These calculated values have been blurred a little, so none is exact

Q: What does approximate HSE give for the O–Cl complex (O_i–Cl_O) in monoclinic ZrO2?
A: The transition level above valence band (+1/-1) is 1.99 eV.

Task: estimate the approximate HSE result for the F–F complex (F_O–F_O) in ZrSiO4 [I4_1/amd].
Answer: binding energy (positive if they attract) (F_O(+1) + F_O(+1) → F_O–F_O(+2)) -0.1 eV

Task: estimate the approximate HSE result for Si on Ga's site next to Zn on Ga's site in InGaZnO4 [P2/m] (an ordered alloy).
Answer: binding energy (positive if they attract) (Fermi level at the valence band's top) 0.1 eV

Q: What does approximate HSE give for interstitial Ni (Ni_i) diffusion in monoclinic HfO2 [P2_1/c] (q=0)?
A: The migration barrier (within the (1 0 0) plane) is 2.04 eV.

Q: What does approximate HSE give for the Zn–Al complex (Zn_Ga–Al_Ga) in monoclinic Ga2O3?
A: The transition level above valence band (+1/0) is 0.91 eV.

Task: estimate the approximate HSE result for F on O's site next to interstitial H in HfZrO4 [Pc] (an ordered alloy).
Answer: transition level above valence band (0/-2) 5.15 eV

Task: estimate the approximate HSE result for the vacancy–O complex (Va_Ga–O_N) in hexagonal GaN.
Answer: binding energy (positive if they attract) (O_N(+1) + v_Ga(-1) → O_N–v_Ga(0)) 1.27 eV

Q: What does approximate r²SCAN give for Sb migration by the interstitial mechanism in SiC [P63mc] (4H, charge +3)?
A: The migration barrier (within the (0 0 1) plane) is 3.78 eV.

Task: estimate the approximate HSE result for Ge on Si's site next to a vacancy of Si in diamond cubic Si [Fd-3m].
Answer: transition level above valence band (+1/0) 0.51 eV

Task: estimate the approximate HSE result for the vacancy–F complex (Va_O–F_O) in alpha-Al2O3 [R-3c].
Answer: transition level below conduction band (+3/+2) 4.48 eV

Task: estimate the approximate r²SCAN result for interstitial S (S_i) diffusion in α-quartz GeO2 [P3_121] (q=+2).
Answer: migration barrier (in all three dimensions) 1.22 eV

Task: estimate the approximate HSE result for Si on Ga's site next to Sn on Ga's site in zinc-blende GaAs [F-43m].
Answer: binding energy (positive if they attract) (between neutral defects) -0.1 eV

Q: What does approximate HSE give for Si on Hf's site next to Y on Hf's site in HfSiO4 [I41/amd]?
A: The binding energy (positive if they attract) (Si_Hf(+1) + Y_Hf(-1) → Si_Hf–Y_Hf(0)) is 0.92 eV.

Task: estimate the approximate r²SCAN result for interstitial Ru (Ru_i) diffusion in zinc-blende InP [F-43m] (q=+1, unpaired electrons: 3) (remark: The search reached its limit of time before it had tried every likely hop, so a lower path is likelier than usual).
Answer: migration barrier (in all three dimensions) 0.08 eV

Q: What does approximate HSE give for a vacancy of N next to interstitial H in Si2N2O [Cmc21] (remark: v_N–H_i(0) can rearrange into a lower defect; v_N–H_i can rearrange into a lower defect; v_N can rearrange into a lower defect)?
A: The binding energy (positive if they attract) (v_N(-1) + H_i(+1) → v_N–H_i(0)) is 2.92 eV.

Task: estimate the approximate HSE result for Na on Ca's site next to a vacancy of Ca in CaF2 [Fm-3m] (remark: Na_Ca–v_Ca(-3) may not be converged).
Answer: binding energy (positive if they attract) (Na_Ca(-1) + v_Ca(-2) → Na_Ca–v_Ca(-3)) -1.22 eV

Task: estimate the approximate r²SCAN result for the Zn–vacancy pair moving on the Al sublattice in wurtzite AlN [P6_3mc] (q=-4) (remark: The guest and the vacancy have formal charges of one sign, so they may repel, and be kept together only by the definition).
Answer: migration barrier (within the (0 0 1) plane) 2.2 eV

Q: What does approximate HSE give for interstitial P (P_i) diffusion in zinc-blende ZnTe [F-43m] (q=-1) (remark: The final single points moved r2SCAN's barrier by -0.15 eV, so it depends on the k-points, or on which electronic state a run finds)?
A: The migration barrier (at least along [1 0 -1]) is 0.99 eV.

Q: What does approximate r²SCAN give for Cu migration by the interstitial mechanism in SiGe [F-43m] (ordered zinc-blende, charge +1) (remark: The lowest form's or the saddle's largest moves, in the smaller cell and then in HSE06, add up to over 0.8 Å, so HSE06's value is less sure)?
A: The migration barrier (in all three dimensions) is 0.6 eV.

Task: estimate the approximate HSE result for the Mg–vacancy pair (Va_C–Mg_C) in diamond (C).
Answer: binding energy (positive if they attract) (Fermi level at mid-gap) 7.97 eV

Q: What does approximate HSE give for C on Si's site next to N on O's site in alpha-quartz SiO2 [P3221] (remark: some electrons of C_Si(-2) may be the host's own; the host may rearrange around C_Si(-2))?
A: The binding energy (positive if they attract) (Fermi level at the conduction band's bottom) is 0.36 eV.

Task: estimate the approximate r²SCAN result for the In–vacancy pair moving on the Nb sublattice in bcc Nb [Im-3m].
Answer: migration barrier (in all three dimensions) 0.4 eV

Q: What does approximate HSE give for the vacancy–Zr complex (Va_O–Zr_In) in c-In2O3?
A: The transition level above valence band (+3/+2) is 2.59 eV.

Task: estimate the approximate HSE result for Mg on Al's site next to a vacancy of Al in rhombohedral LaAlO3 [R-3c] (remark: the host may rearrange around v_Al(-1)).
Answer: binding energy (positive if they attract) (Mg_Al(-1) + v_Al(-1) → Mg_Al–v_Al(-2)) 0.18 eV